Estimates for ideal, clean interfaces

{"formula": "NaCl (100)/DyCl3 (001) stack", "xc": "ML-predicted r2SCAN+rVV10", "interface separation energy [J/m2]": 0.15}
{"formula": "Pb (100)/MgIn2S4 (100) stack", "xc": "ML-predicted r2SCAN+rVV10", "remark": "this method failed a lab check: work of separation", "interface separation energy [J/m2]": 0.49}